Estimates for ideal, clean interfaces

| compound | theory | remark | work of separation [J/m²] |
|---|---|---|---|
| tetragonal MgF₂(101) deposited on trigonal Mg₃Sb₂(011̄1) | surrogate r2SCAN+rVV10 | - | 0.22 |
| cubic CdS(100) deposited on cubic VFeSb(100) | surrogate r2SCAN+rVV10 | - | 2.31 |
| inverse perovskite Ti₃InN(100) deposited on cubic PtP₂(100) | surrogate r2SCAN+rVV10 | this method failed a lab check: work of separation | 3.66 |
| Tl(0001) in contact with layered boron nitride-structured BN(0001) | surrogate r2SCAN+rVV10 | this method failed its lab check | 0.36 |
| orthorhombic Ti₆Ge₅(010) deposited on hexagonal Mg(0001) | surrogate r2SCAN+rVV10 | - | 1.74 |
| Sr(001) on NaTaO3(010) (orthorhombic perovskite structure) | surrogate r2SCAN+rVV10 | this method failed a lab check: a work of adhesion's change between two substrates | 0.96 |
| orthorhombic K₂S₃(100) deposited on cubic C(110) | surrogate r2SCAN+rVV10 | - | 1.25 |
| hexagonal MnSb(101̄0) deposited on rhombohedral NaErS₂(101̄4) | surrogate r2SCAN+rVV10 | this method failed a lab check: work of separation | 0.45 |
| cubic Mo₃Si(111) deposited on trigonal Li₂CeP₂(0001) | surrogate r2SCAN+rVV10 | this method failed a lab check: work of separation | 2.36 |
| cubic Fe(110) deposited on C11b TaNi₂(110) | surrogate r2SCAN+rVV10 | - | 4.76 |
| hexagonal NaO(101̄0) deposited on tetragonal CdSnAs₂(101) | surrogate r2SCAN+rVV10 | - | 0.75 |
| orthorhombic V₆Si₅(110) deposited on rhombohedral CuAlO₂(112̄0) | surrogate r2SCAN+rVV10 | this method failed a lab check: work of separation | 1.3 |
| P6/mmm TiB2(10-11) on P63/mmc PdTe(10-10) | surrogate r2SCAN+rVV10 | - | 1.69 |
| trigonal MgO₂H₂(0001) deposited on orthorhombic Ge₂ON₂(110) | surrogate r2SCAN+rVV10 | - | 0.89 |
| Cmmm Nb5B6(010) on Fm-3m Li3Sb(100) | surrogate r2SCAN+rVV10 | this method failed a lab check: work of separation | 1.86 |
| cubic LaRu₂(100) deposited on bcc Cs(100) | surrogate r2SCAN+rVV10 | - | 0.95 |
| I4/mmm SrGa4(103) on P-3m1 SrMg2As2(10-11) | surrogate r2SCAN+rVV10 | this method failed a lab check: work of separation | 1.04 |
| Pnnm PtGe2(110) on Fm-3m TiN(100) | surrogate r2SCAN+rVV10 | - | 1.14 |
| cubic pyrochlore Ca₂Ta₂O₇(100) deposited on tetragonal WO₃(001) | surrogate r2SCAN+rVV10 | - | 0.97 |
| Pm-3m SrHg(100) on Pm-3m YPd3(110) | surrogate r2SCAN+rVV10 | - | 2.76 |
| cubic Ge(111) deposited on hexagonal CdS(0001)B | surrogate r2SCAN+rVV10 | - | 1.36 |
| cubic perovskite RbGeI₃(110) deposited on orthorhombic LaYO₃(001) | surrogate r2SCAN+rVV10 | - | 0.43 |
| P63/mmc NbSe2(0001) on Fm-3m CsF(100) | surrogate r2SCAN+rVV10 | this method failed a lab check: work of separation | 0.3 |
| cubic Nb₃Sn(100) deposited on orthorhombic CaTiO₃(010) | surrogate r2SCAN+rVV10 | this method failed a lab check: work of separation | 2.85 |